At the ML-HSE06 with spin–orbit coupling level, the Ge/AlxGa1−xAs (x = 0.0625) interface on Si0.25Ge0.75(001) (remark: this method failed a lab check) shows a conduction band offset ΔEc (positive if lower in Ge) of 0.0 eV.
According to ML-HSE06 with spin–orbit coupling, In0.75Ga0.25As0.4375P0.5625/InP on Hg0.5Cd0.5S(110) (remark: this method failed a lab check) has a conduction band offset ΔEc (positive if lower in In0.75Ga0.25As0.4375P0.5625) of 0.2 eV.
At the ML-HSE06 with spin–orbit coupling level, the In0.3125Ga0.6875As0.1875Sb0.8125/AlAs1−xSbx (x = 0.25) interface on InAs(110) (remark: this method failed a lab check) shows a conduction band offset ΔEc (positive if lower in In0.3125Ga0.6875As0.1875Sb0.8125) of 0.3 eV.
At the ML-HSE06 with spin–orbit coupling level, the Si0.25Ge0.65625Sn0.09375/Si1−xGex (x = 0.25) interface on Si0.25Ge0.75(001) (remark: this method failed a lab check) shows a conduction band offset ΔEc (positive if lower in Si0.25Ge0.65625Sn0.09375) of -0.5 eV.
According to ML-HSE06 with spin–orbit coupling, ZnSe/Al0.3125Ga0.6875As on InP(110) (remark: this method failed a lab check) has a conduction band offset ΔEc (positive if lower in ZnSe) of 0.0 eV.
According to ML-HSE06 with spin–orbit coupling, the InP/InxGa1−xP (x = 0.5) interface on GaP(001) (remark: this method failed a lab check) has a conduction band offset ΔEc (positive if lower in InP) of 0.4 eV.
According to ML-HSE06 with spin–orbit coupling, the InAs/ZnS1−xSex (x = 0.4375) interface on GaAs(001) (remark: this method failed a lab check) has a conduction band offset ΔEc (positive if lower in InAs) of 0.9 eV.
According to ML-HSE06 with spin–orbit coupling, the In0.9375Ga0.0625As0.9375Sb0.0625/AlP1−xSbx (x = 0.6875) interface on InAs(110) (remark: this method failed a lab check) has a conduction band offset ΔEc (positive if lower in In0.9375Ga0.0625As0.9375Sb0.0625) of 1.1 eV.